# Surrogate-model predictions for real and hypothetical materials (not simulated directly)

ML-r2SCAN and r2SCAN+rVV10 gives Tl$_3$TiCl$_7$ (thallium titanium chloride) (Cm) an electronic permittivity of 4.61.
ML-DFT-r2SCAN predicts that a (110) slab of MgZrN$_2$ (magnesium zirconium nitride) (Pna2$_1$) (from the bulk band edges) has an ionization potential of 4.38 eV.
ML-HSE06 on a learned potential's paths predicts that Ag migration by the vacancy mechanism in Mg5Ag2Sb4 (Cmm2) (charge: 3, path: the easiest) has a migration barrier of 0.73 eV.
ML-DFT-r2SCAN predicts that an amorphous SiO$_2$–HfO$_2$ dielectric stack incorporating a layer of Li–Ti–O with cation fractions of 75% Li and 25% Ti (remark: a learned potential made the glass; this method failed a lab check; the HfO2 is largely crystalline) has a threshold shift of -0.780 V.
ML-r2SCAN+rVV10 with HSE06 band edges predicts that Ga(010)/BaF$_2$(111) has an electron barrier of 3.25 eV.
ML-HSE06+SOC predicts that InAs0.5P0.5/Hg0.1875Zn0.8125Se0.25Te0.75 on Al0.3125Ga0.6875Sb(001) (remark: this method failed a lab check) has an electron barrier from the first layer into the second of 0.69 eV.
ML-r2SCAN with hybrid band edges predicts that P$_{0.7}$B$_{0.3}$O$_{2.2}$/InGaP$_2$ (remark: a learned potential made the glass; this method failed a lab check) has an electron barrier of 4.30 eV.
ML-DFT-r2SCAN gives amorphous bismuth-arsenic-tellurium-sulfur (41 at.% Bi, 23 at.% As, 13 at.% Te and 23 at.% S) (remark: a learned potential made the glass) a static dielectric constant of 30.7.
ML-r2SCAN+rVV10 gives amorphous La39Zr33Fe25Hf3 oxide (remark: a learned potential made the glass) a formation energy of -3.42 eV/atom.
ML-DFT-r2SCAN gives the (10-14) surface of CdTi4(PO4)6 (R-3) a surface energy of 0.89 J/m2.
ML-DFT-r2SCAN predicts that Si$_4$O$_7$ (P2/m) has an estimated band gap of 4.36 eV.
ML-DFT-r2SCAN predicts that Ni$_3$ScSe$_8$ (nickel scandium selenide) (R$\bar{3}$m) has a formation energy of -0.58 eV/atom.